Machine-learning estimates for materials that may not exist:

Compound & Space group & Theory & ion-clamped dielectric constant (r²SCAN) \\
\hline
tetragonal ZrSn$_7$O$_{16}$ & I$\bar{4}$m2 & ML-r2SCAN & 4.10 \\